Estimates, from a fitted model

Columns: ML-estimated characteristic Debye temperature [K]; ML-estimated volume per atom [Å³]; ML-estimated shear modulus [gigapascals]; ML-estimated tensile modulus [GPa]; ML-estimated Knoop hardness [gigapascals]
Pt3Mg2: 300 15.52 69 179 4.28
BeSm (#198): 280 20.9 33 82 2.42
RhP (rhodium monophosphide): 410 13.83 90 219 8.0
Tl3CsTe2S2: 110 33.5 9 22.7 0.73
ZnCdCu4Ge2S8: 320 19.39 31 82 3.49
Mo5P0.5B2.5: 520 11.99 150 383 19.5
CuAl2Pd5: 350 13.95 67 186 4.70
RuNb2Mo (#229): 420 16.01 110 292 5.1
FeO2Ti2: 530 11.00 80 219 9.4
Ba2Ca2Zn5P6: 340 21.9 36 89 4.05
SrSc2MnFe4: 310 17.85 38 97 5.1
EuCa2Sb2: 220 33.6 24 59 2.43
Si3Ni: 540 14.70 66 172 9.8
TiB12: 1100 7.54 200 460 32.8
PtBi3: 140 27.5 20 58 2.16
V0.94Ta0.06 (#229): 360 14.06 44 107 2.77